Formula, Symmetry, System, Theory, Remark, Result
Cu3PS4, P-43m, "neutral Cu vacancy, Cu-rich", ML-DFT (r2SCAN), -, formation energy 0.12 eV
Mg in Co at 650 K, -, -, ML-DFT (r2SCAN), -, free energy of segregation to grain boundaries -0.52 eV
Tc3Zr2GeB8, P-6m2, -, ML-DFT (r2SCAN), -, plasma energy in r2SCAN 3.34 eV
Hf3AlC2, P63/mmc, -, ML-r²SCAN+rVV10, -, predicted band gap 0.00 eV
Co3Ge, P63mc, -, ML-DFT (r2SCAN), without LO-TO splitting, highest zone-center phonon 287 cm⁻¹
MnZn6Ag5Au4, P4mm, -, ML-DFT (r2SCAN), -, formation energy -0.14 eV per atom
amorphous SiO2/HfO2 stack with an oxide layer whose cations are 75% lanthanum and 25% scandium, -, -, ML-DFT (r2SCAN), a learned potential made the glass; this method failed a lab check; the HfO2 is largely crystalline, threshold shift -0.540 V
CaIrSi2, Cmcm, -, ML-DFT (r2SCAN), -, phonon-limited resistivity at 300 K 26.5 μΩ cm